{"formula": "Ta12InAl3", "sg": "Pmmm", "xc": "ML-r²SCAN", "CIE 1976 lightness": 79.7}
{"formula": "R-3m PtCoO2(01-12)/Pnma WO3(100) stack", "xc": "ML-r2SCAN+rVV10 with HSE06 band edges", "remark": "this method failed a lab check", "φBp [eV]": 2.82}
{"formula": "Ta2AcCs3O8", "sg": "P-3m1, No. 164", "xc": "ML-r²SCAN", "pressure coefficient of the band gap dE_g/dP [meV/GPa]": 106}
{"formula": "Cu2MnNF6", "sg": "P-1, No. 2", "xc": "ML-r2SCAN shifted to the HSE06 gap", "n(589 nm)": 2.42}
{"formula": "P63mc CdSe(10-10)/Fm-3m PoO2(111) junction", "xc": "ML-r2SCAN+rVV10", "interfacial dipole energy [eV]": 0.68}
{"formula": "Ca2ZrAg2S5", "sg": "C2/m, No. 12", "xc": "ML-r2SCAN shifted to the HSE06 gap", "optical absorption edge at 10 μm⁻¹ (direct transitions only) [eV]": 2.76}
{"formula": "barium yttrium tantalate (Ba2YTaO6)", "sg": "P21/c, No. 14", "case": "(10-2) surface plane, from the bulk band edges", "xc": "ML-r²SCAN", "electron affinity χ [eV]": 1.58}
{"formula": "CrMgN2", "sg": "C2/c, No. 15", "case": "(11-1) surface plane", "xc": "ML-r²SCAN", "isotropic surface stress f (tensile positive) [N/m]": 2.17}